Learned estimates of DFT results for known or invented materials:

Within ML-r2SCAN+SOC, Rb4PtGe2O7 in P-1 is found to have a k-linear spin-splitting coefficient of the valence band of 0.000 eV Å. Within ML-r2SCAN+SOC, La3RhO6 in P2/m is found to have a k-linear spin-splitting coefficient of the valence band of 0.000 eV Å.